Machine-learning estimates, not calculations

When Re(0001)/V$_3$Sn(110) is calculated with ML-r2SCAN+rVV10, the W$_{sep}$ is 5.6 J/m2.